ML-r2SCAN+U predicts that NiGaF$_5$ (space group C2/c, No. 15) (T = 300 K) has a κ$_{ph}$ with boundary scattering for 100 nm grains of 3.78 W/mK.

ML-r2SCAN gives Zn$_2$TeO (space group P$\bar{4}$m2, No. 115) (T = 300 K) a κ$_{ph}$ with boundary scattering for 100 nm grains of 4.4 W/mK.

ML-r2SCAN gives double perovskite LiLa$_2$TaO$_6$ (T = 300 K) a κ$_{ph}$ with boundary scattering for 100 nm grains of 1.69 W/mK.

ML-r2SCAN predicts that SnBa$_2$O$_4$ (space group P2$_1$/c, No. 14) (T = 300 K) has a κ$_{ph}$ with boundary scattering for 100 nm grains of 0.93 W/mK.

ML-r2SCAN predicts that ZnO$_2$ (space group C2/c, No. 15) (T = 300 K) has a κ$_{ph}$ with boundary scattering for 100 nm grains of 7.3 W/mK.

ML-r2SCAN+rVV10 gives TlPbInBr$_6$ (space group P$\bar{3}$1c, No. 163) (T = 300 K) a κ$_{ph}$ with boundary scattering for 100 nm grains of 0.333 W/mK.

ML-r2SCAN+U gives Cs$_3$FeF$_6$ (space group Pna2$_1$, No. 33) (T = 300 K) a κ$_{ph}$ with boundary scattering for 100 nm grains of 0.47 W/mK.

ML-r2SCAN+rVV10 gives K$_2$Cu$_2$GeSe$_4$ (space group Ibam, No. 72) (T = 300 K) a κ$_{ph}$ with boundary scattering for 100 nm grains of 0.56 W/mK.

ML-r2SCAN+U predicts that Sr$_2$Ni$_3$O$_8$ (space group C2/m, No. 12) (T = 300 K) has a κ$_{ph}$ with boundary scattering for 100 nm grains of 7.6 W/mK.

ML-r2SCAN gives La$_3$ONSe$_2$ (space group Pnnm, No. 58) (T = 300 K) a κ$_{ph}$ with boundary scattering for 100 nm grains of 1.95 W/mK.

ML-r2SCAN+rVV10 predicts that BrO$_2$F (space group P2$_1$2$_1$2$_1$, No. 19) (T = 300 K) has a κ$_{ph}$ with boundary scattering for 100 nm grains of 1.35 W/mK.

ML-r2SCAN predicts that CoF3 (space group R-3c) (at 300 K) has a κ$_{ph}$ with boundary scattering for 100 nm grains of 10.4 W/mK.

ML-r2SCAN predicts that La$_2$FeTaO$_7$ (space group Imma, No. 74) (T = 300 K) has a κ$_{ph}$ with boundary scattering for 100 nm grains of 1.82 W/mK.

ML-r2SCAN+rVV10 gives Cs$_3$Rb$_2$Li$_3$Po$_4$Se$_4$ (space group P2/m, No. 10) (T = 300 K) a κ$_{ph}$ with boundary scattering for 100 nm grains of 0.47 W/mK.

ML-r2SCAN predicts that VRu$_2$(As$_2$O$_7$)$_2$ (space group P$\bar{1}$, No. 2) (T = 300 K) has a κ$_{ph}$ with boundary scattering for 100 nm grains of 4.19 W/mK.

ML-r2SCAN+rVV10 gives BaLaAgS$_2$Se (space group Cmcm, No. 63) (T = 300 K) a κ$_{ph}$ with boundary scattering for 100 nm grains of 1.49 W/mK.

ML-r2SCAN gives NbON (space group P4/mmm, No. 123) (T = 300 K) a κ$_{ph}$ with boundary scattering for 100 nm grains of 11.2 W/mK.

ML-r2SCAN+rVV10 predicts that BaPa$_2$S$_6$ (space group P$\bar{3}$1m, No. 162) (T = 300 K) has a κ$_{ph}$ with boundary scattering for 100 nm grains of 1.48 W/mK.

ML-r2SCAN+rVV10 predicts that LaYH$_2$I$_4$ (space group P$\bar{6}$m2, No. 187) (T = 300 K) has a κ$_{ph}$ with boundary scattering for 100 nm grains of 2.60 W/mK.

ML-r2SCAN gives Sr$_2$NbO$_4$Br (space group Pbcm, No. 57) (T = 300 K) a κ$_{ph}$ with boundary scattering for 100 nm grains of 1.67 W/mK.

ML-r2SCAN gives Al$_2$InGaTe$_2$O$_{12}$ (space group Cc, No. 9) (T = 300 K) a κ$_{ph}$ with boundary scattering for 100 nm grains of 6.1 W/mK.

ML-r2SCAN+rVV10 predicts that CuAgSn$_4$O$_{12}$ (space group P$\bar{1}$, No. 2) (T = 300 K) has a κ$_{ph}$ with boundary scattering for 100 nm grains of 6.1 W/mK.

ML-r2SCAN+U gives Sr6OF11 (space group C2) (at 300 K) a κ$_{ph}$ with boundary scattering for 100 nm grains of 1.63 W/mK.

ML-r2SCAN gives AlIn$_3$Mo$_2$S$_8$ (space group P31m, No. 157) (T = 300 K) a κ$_{ph}$ with boundary scattering for 100 nm grains of 2.74 W/mK.